{"formula": "Sr3Sc4O9", "sg": "#166", "xc": "ML-r2SCAN shifted to the HSE06 gap", "index of refraction for c-polarized light (589 nm)": 2.0}
{"formula": "CaLa2Pt2", "sg": "P4/mbm", "xc": "ML-r2SCAN meta-GGA", "ε_2 at 3 eV excluding the intraband (Drude) term": 10}
{"formula": "AgIn2Sn", "sg": "#123", "xc": "ML-r2SCAN meta-GGA", "figure of merit ρ_0λ [×10⁻¹⁶ Ω m²]": 9}
{"formula": "Y3ZnC3", "sg": "#51", "xc": "ML-r2SCAN+rVV10", "spectral width of the hyperbolic regime [eV]": 0.00}